Machine-learning estimates, not calculations

{"formula": "Sr2Nb5O9(001) [P4/mmm]/Cr(110) [Im-3m]", "xc": "estimated r2SCAN+rVV10", "ideal work of separation (W_sep) [J/m^2]": 2.1}
{"formula": "Zr(0001)–fluorite-type PbF2(111) interface", "xc": "estimated r2SCAN+rVV10", "remark": "this method failed a lab check: a work of adhesion's change between two substrates", "separation work [J/m^2]": 2.27}
{"formula": "Mo2N(001) [I4_1/amd]/LaCuOSe(100) [P4/nmm]", "xc": "estimated r2SCAN+rVV10", "remark": "this method failed a lab check: work of separation", "ideal work of separation (W_sep) [J/m^2]": 1.46}
{"formula": "Hf2Ge(211) [I4/mcm]/PrMg2(111) [Fd-3m]", "xc": "estimated r2SCAN+rVV10", "ideal work of separation (W_sep) [J/m^2]": 2.28}
{"formula": "Ti3AlC2(0001) [P6_3/mmc]/Dy(0001) [P6_3/mmc]", "xc": "estimated r2SCAN+rVV10", "ideal work of separation (W_sep) [J/m^2]": 3}
{"formula": "SrMoO4(001) [I4_1/a]/Sr3BiN(110) [Pm-3m]", "xc": "estimated r2SCAN+rVV10", "ideal work of separation (W_sep) [J/m^2]": 0.65}
{"formula": "Sc(0001)–Zr-terminated orthorhombic perovskite-type SrZrO3(101) interface", "xc": "estimated r2SCAN+rVV10", "remark": "this method failed a lab check: a work of adhesion's change between two substrates", "separation work [J/m^2]": 1.95}
{"formula": "W(100) [Im-3m]/Zr3AlN(010) [Cmcm]", "xc": "estimated r2SCAN+rVV10", "ideal work of separation (W_sep) [J/m^2]": 4.96}